Surrogate-model predictions

cuprite Cu2O, diffusion of interstitial ruthenium, q=+2 by estimated r²SCAN => migration barrier 1.03 eV